Surrogate-model predictions

Formula  Symmetry  Case  Functional  Result
4H-SiC  -  nearest-neighbor pair of an extra, interstitial N atom and a Co_i interstitial  ML-predicted HSE06  binding energy (positive if they attract) (Fermi level at the valence band's top) 0.09 eV
β-Si3N4  P63/m  O at an interstitial site and one Fe atom in an interstitial position on neighbouring sites  estimated HSE06  charge-neutral pair binding energy 2.75 eV
monoclinic ZrO2  P21/c  nearest-neighbour pair of Ta occupying one Zr site and substitutional B on the Zr site  ML-predicted HSE06  pair binding energy at total charge +3 -0.06 eV
corundum (Al2O3)  -  Li-on-Al substitution in the first coordination shell of Si at a site normally held by Al  surrogate HSE06  binding energy for Li_Al(-2) + Si_Al(+1) → Li_Al–Si_Al(-1) 1.14 eV
wurtzite GaN  -  Al on Ga's site next to Ga on N's site  ML-predicted HSE06  binding energy (attraction positive) for Al_Ga(0) + Ga_N(0) → Al_Ga–Ga_N(0) -0.08 eV
silicon  -  Al_Si-Be_Si pair  ML-predicted HSE06  Fermi-level-dependent binding energy at the conduction band's bottom -1.14 eV
rutile TiO2  P42/mnm  complex of the F_i defect and an interstitial Li atom at nearest-neighbour separation  estimated HSE06  binding energy (positive if they attract) (Fermi level at the host's own trapped hole's level) 0.15 eV
m-HfO2  -  P atom occupying an O site paired with a vacant Hf site  estimated HSE06  fixed-charge binding energy for P_O(+3) + v_Hf(0) → P_O–v_Hf(+3) 8.68 eV
wurtzite AlN  -  phosphorus on the nitrogen site paired with a nitrogen interstitial  estimated HSE06  pair binding energy at total charge 0 0.72 eV